Surrogate-model predictions

estimated r2SCAN+rVV10 gives Cmcm TlI(001) grown on Pnma Ca3AsN(100) a work of separation per unit area of 1.03 J/m².
estimated r2SCAN+rVV10 gives the Ru(0001)–VC(110) (rock salt structure) interface (remark: this method has passed no lab check, and failed one on pairs that react) an interface separation energy of 5.34 J/m².
estimated r2SCAN+rVV10 predicts that I4/mmm NbPd3(112) on F-43m BP(111)B (remark: this method failed a lab check: work of separation) has a work of separation per unit area of 2.52 J/m².
estimated r2SCAN+rVV10 gives the Li(110)–MoB(112) (α-MoB structure) interface (remark: this method has passed no lab check, and failed one on pairs that react) an interface separation energy of 2.39 J/m².
estimated r2SCAN+rVV10 predicts that P63/mmc Os(10-10) grown on Fm-3m PbTe(110) (remark: this method failed a lab check: work of separation) has a work of separation per unit area of 1.76 J/m².
estimated r2SCAN+rVV10 gives P21/m ZrTe3(10-1) grown on Cmcm YSi(001) a work of separation per unit area of 1.38 J/m².
estimated r2SCAN+rVV10 gives the Nb(110)–Ga2O3(100) (β-gallia structure) interface (remark: this method failed a lab check: a work of adhesion's change between two substrates) an interface separation energy of 1.66 J/m².
estimated r2SCAN+rVV10 gives I4/mmm Gd2BiO2(001) grown on P-421c Pd4Se(001) a work of separation per unit area of 3.7 J/m².
estimated r2SCAN+rVV10 predicts that Pm-3m HfIr3(110) on Cmcm Sr2Ta2O7(010) (remark: this method failed a lab check: work of separation) has a work of separation per unit area of 1.74 J/m².
estimated r2SCAN+rVV10 predicts that P6/mmm HfB2(10-11) on P63/mmc Ru(10-11) has a work of separation per unit area of 4.89 J/m².
estimated r2SCAN+rVV10 predicts that Pm-3m RuAl(100) grown on R-3c Zr3O(0001) has a work of separation per unit area of 6.12 J/m².
estimated r2SCAN+rVV10 predicts that P4/mmm TiAl(110) grown on P213 PdGa(110) has a work of separation per unit area of 3.02 J/m².
estimated r2SCAN+rVV10 predicts that P63/mmc Ti3Al(10-10) grown on Cmc21 Mg2PN3(100) (remark: this method failed a lab check: work of separation) has a work of separation per unit area of 2 J/m².
estimated r2SCAN+rVV10 gives Pm-3m ScAl3(110) grown on Fm-3m LaH2(110) a work of separation per unit area of 1.99 J/m².
estimated r2SCAN+rVV10 gives the Cu3Au(111)–Si-ended CoSi(111) (FeSi structure) interface (remark: this method has passed no lab check, and failed one on pairs that react) an interface separation energy of 3.02 J/m².
estimated r2SCAN+rVV10 gives the Ca(001)–LaB6(111) (calcium hexaboride structure) interface (remark: this method has passed no lab check, and failed one on pairs that react) an interface separation energy of 1.43 J/m².
estimated r2SCAN+rVV10 gives P6/mmm SrPd5(10-10) grown on Fd-3m SrPd2(100) a work of separation per unit area of 2.73 J/m².
estimated r2SCAN+rVV10 gives the Cr(110)–SrVO3(110) (cubic perovskite structure) interface (remark: this method has passed no lab check, and failed one on pairs that react) an interface separation energy of 2.36 J/m².
estimated r2SCAN+rVV10 predicts that Pm-3m SrTl(110) grown on Pbca PdS2(001) (remark: this method failed a lab check: work of separation) has a work of separation per unit area of 1.01 J/m².
estimated r2SCAN+rVV10 gives C2/m Sr2Ru3O10(100) on Fm-3m SrCl2(111) (remark: this method failed a lab check: work of separation) a work of separation per unit area of 0.31 J/m².
estimated r2SCAN+rVV10 gives Fm-3m Li2S(111) grown on R-3c InF3(0001) a work of separation per unit area of 0.88 J/m².
estimated r2SCAN+rVV10 predicts that P63/mmc Ta2AlC(0001) grown on I-4 Cu2ZnSnSe4(100) (remark: this method failed a lab check: work of separation) has a work of separation per unit area of 3.03 J/m².
estimated r2SCAN+rVV10 gives the Pb(111)–CaMoO4(001) (scheelite structure) interface (remark: this method failed a lab check: a work of adhesion's change between two substrates) an interface separation energy of 0.34 J/m².
estimated r2SCAN+rVV10 predicts that Pnma Sr2Ge(010) grown on P-62m SrAs(10-10) has a work of separation per unit area of 1.1 J/m².